# Surrogate-model predictions

Task: estimate the ML-HSE06 on a learned potential's paths result for Be hopping between interstitial positions in Be₃N₂ (beryllium nitride) [Ia3̄] (ion charge: 2, path: the easiest).
Answer: migration barrier Em 0.83 eV

Q: What does ML-r²SCAN+rVV10 give for P-4m2 Si3Ge(112) [diamond structure (110)] on Pmn21 Cu2CdGeS4(110) (remark: this method failed a lab check)?
A: The work of separation is 1.14 J m⁻².

Task: estimate the ML-r²SCAN result for melt-quenched amorphous Al₂O₃/Y₂O₃-doped SiO₂ (9.9 mol% Al₂O₃ and 6.4 mol% Y₂O₃) (remark: a learned potential made the glass).
Answer: predicted electronic band gap taking tail states into account 4.78 eV

Q: What does ML-r²SCAN+rVV10 with HSE06 band edges give for ZnSe(100) [F4̄3m] covered by V(110) [Im3̄m] (remark: this method failed a lab check)?
A: The electron barrier height is 1.12 eV.